monolayer SnS₂/Os(0001); ML-r2SCAN+rVV10; unrelaxed W_sep 5.95 J/m^2
monolayer ZrNCl/Ir(111); ML-r2SCAN+rVV10; unrelaxed W_sep 0.38 J/m^2
monolayer SnS/Ni(111); ML-r2SCAN+rVV10; unrelaxed W_sep 1.68 J/m^2
monolayer HfSe₂/VTe₂; ML-r2SCAN+rVV10; unrelaxed W_sep 0.27 J/m^2
monolayer BiOCl/Tl(0001); ML-r2SCAN+rVV10; unrelaxed W_sep 0.33 J/m^2
monolayer PtSe₂/Ru(10-10); ML-r2SCAN+rVV10; unrelaxed W_sep 2.58 J/m^2
monolayer PtSe2 on ZrTe2; ML-r2SCAN+rVV10; unrelaxed W_sep 0.26 J/m^2
monolayer PbI₂/Cu₃Au(111); ML-r2SCAN+rVV10; unrelaxed W_sep 0.39 J/m^2
monolayer WSe2 on Mo(110); ML-r2SCAN+rVV10; unrelaxed W_sep 1.32 J/m^2
monolayer MoSe₂/VTe₂; ML-r2SCAN+rVV10; unrelaxed W_sep 0.30 J/m^2
monolayer BiOBr on TiC(100); ML-r2SCAN+rVV10; unrelaxed W_sep 0.33 J/m^2
monolayer MoSi₂N₄/NiAl(110); ML-r2SCAN+rVV10; unrelaxed W_sep 0.33 J/m^2
monolayer WS₂/TiS₂; ML-r2SCAN+rVV10; unrelaxed W_sep 0.28 J/m^2
monolayer ZrS3 on WSi2(110); ML-r2SCAN+rVV10; unrelaxed W_sep 1.77 J/m^2
monolayer SnS/ZrTe₂; ML-r2SCAN+rVV10; unrelaxed W_sep 0.31 J/m^2
monolayer BiOI on ZrTe2; ML-r2SCAN+rVV10; unrelaxed W_sep 0.22 J/m^2